# Estimates from a network trained on simulations (not calculations)

With ML-r2SCAN, we obtain for V10Co in C2/m a predicted energy band gap of 0.00 eV.
With ML-r2SCAN, we obtain for orthorhombic TaOsIr in Imm2, #44 a predicted energy band gap of 0.00 eV.
With ML-rev-vdW-DF2, we obtain for Sn2Se3 in P-3m1 a predicted energy band gap of 0.00 eV.
With ML-r2SCAN+rVV10, we obtain for NdAgHg in P-6m2 (remark: 4f levels left out) a predicted energy band gap of 0.00 eV.
Calculations on orthorhombic SIrO4 in Cmmm, #65 with ML-r2SCAN yield a predicted energy band gap of 0.00 eV.
Calculations on C5H5Cl2N in Pca21 with ML-r2SCAN+rVV10 yield a predicted energy band gap of 3.21 eV.
Calculations on orthorhombic RuGeO4 in Cmmm, #65 with ML-r2SCAN yield a predicted energy band gap of 0.27 eV.
Calculations on RbH2PO4 in I-42d with ML-r2SCAN yield a predicted energy band gap of 6.19 eV.